These calculated values have been blurred a little, so none is exact

We ran approximate HSE06 on a complex of a Nb_Hf substitution and an O_i interstitial in monoclinic HfO2 (remark: the host may rearrange around Nb_Hf–O_i(-3)) and found that its -2/-3 thermodynamic level (from VBM) is 4.32 eV.

We ran approximate HSE06 on the nearest-neighbour configuration of Ga on the Al sublattice and Hf occupying one Al site in sapphire (Al2O3) and found that its +1/-1 thermodynamic level (from VBM) is 5.97 eV.

We ran approximate HSE06 on Mg on the Ga site next to a missing Ga atom in wurtzite GaN (remark: the host may rearrange around Mg_Ga–v_Ga(+1); the host may rearrange around Mg_Ga–v_Ga(0); Mg_Ga–v_Ga can rearrange into a lower defect) and found that its thermodynamic +1/0 level above the valence band is 0.74 eV.

When a complex of P on the Si site and an extra, interstitial H atom in β-Si3N4 is calculated with approximate HSE06, the E(0/-2) − E_VBM is 4.61 eV.

We ran approximate HSE06 on C on O's site next to Cl on O's site in monoclinic Ga2O3 and found that its ε(+1/-1) above the valence band maximum is 3.36 eV.